Task: estimate the ML-DFT (r2SCAN) result for non-crystalline Ta₀.₆₃Mg₀.₂₉P₀.₀₈O₂.₀₆ (remark: a learned potential made the glass).
Answer: static dielectric constant 14.8

Task: estimate the ML-r2SCAN+U result for K₃Rb₉MnZn₃O₁₆ [No. 14] (at 300 kelvin).
Answer: isotopically pure lattice thermal conductivity 0.80 W/(m K)

Task: estimate the ML-DFT (r2SCAN) result for the neutral Pt vacancy (V_Pt) in K₂PdPt₃S₆ [No. 166] (Pt-rich limit).
Answer: formation energy 2.26 eV

Q: What does ML-r2SCAN+rVV10 with HSE06 band edges give for Ce(001)/ThO₂(110)?
A: The electron barrier is 1.63 eV.

Task: estimate the ML-r2SCAN+rVV10 with HSE06 band edges result for Re(0001)/HfGeO₄(001).
Answer: electron barrier 2.11 eV

Task: estimate the ML model of a learned potential result for non-crystalline Al₀.₄₉Mg₀.₂₅Si₀.₁₉Ti₀.₀₇O₁.₅.
Answer: density 2.79 g/cm³

Task: estimate the ML-DFT (r2SCAN) result for Ti2ZnRh9 [P4/mmm].
Answer: formation energy -0.50 eV per atom

Q: What does an ML model of the study of a defect (r2SCAN, against HSE06's band edges) give for a H interstitial defect (Hᵢ) in sinoite (Si₂ON₂) (remark: further charges may be stable)?
A: The defect's formation energy in mid-gap, under the growth that favours it is 2.11 eV.

Q: What does ML-r2SCAN with HSE06 band edges give for Cl incorporated on the O sublattice (Cl_O) in Y₈SnTa₃O₂₁ [No. 5] (remark: further charges may be stable)?
A: The transition level above valence band (+1/0) is 1.69 eV.

Q: What does ML-r2SCAN+rVV10 give for La₆H₁₂In₂O₅Se [No. 2]?
A: The mean electron effective mass is 1.57 electron masses.

Task: estimate the ML-DFT (r2SCAN) result for Tl₄Cr₄O₁₃ [No. 59].
Answer: estimated band gap 1.26 eV

Q: What does ML-r2SCAN+U give for Cr₇TiO₁₂(010) surface [No. 1] (from the bulk band edges)?
A: The ionization potential is 4.92 eV.

Q: What does ML-r2SCAN+rVV10 give for amorphous Pb52Ir31La12Ta5 oxide (remark: a learned potential made the glass)?
A: The formation energy is -1.68 eV/atom.

Q: What does ML-DFT (r2SCAN) give for Fe₆AuGe [No. 33] (remark: without LO-TO splitting)?
A: The highest zone-center phonon frequency is 295 cm⁻¹.

Task: estimate the ML-r2SCAN+rVV10 with HSE06 band edges result for monolayer BiOCl on NbS2 (remark: this method failed a lab check).
Answer: electron barrier 1.57 eV

Task: estimate the ML-DFT (r2SCAN) result for MgRh₂Al [No. 123].
Answer: plasma frequency 6.01 eV